At the ML-r2SCAN level, the (201) facet of Ir4ZnCa2 (C2/m) shows a surface energy of 1.51 J/m2.